* Hf6Mn2Co13Ir15 in Imm2: ML-r²SCAN shear modulus 109 GPa
* triclinic K4RbSmAs2S10 in P1, no. 1: ML-r2SCAN+rVV10 shear modulus 9.5 GPa
* hexagonal GeMo2N4 in P-62m, no. 189: ML-r²SCAN shear modulus 89 GPa
* monoclinic Mn2Si3O6(ZrO3)2 in C2/m, no. 12: ML-r²SCAN shear modulus 59 GPa
* cubic HfCoCuIn in F-43m, no. 216: ML-r²SCAN shear modulus 68 GPa
* trigonal Ba2LaIn2Sn4 in P-3m1, no. 164: ML-r2SCAN+rVV10 shear modulus 21.0 GPa
* AlTaMn in Imma: ML-r²SCAN shear modulus 111 GPa
* Y2Rh3Sn5 in Cmc21: ML-r2SCAN+rVV10 shear modulus 46.9 GPa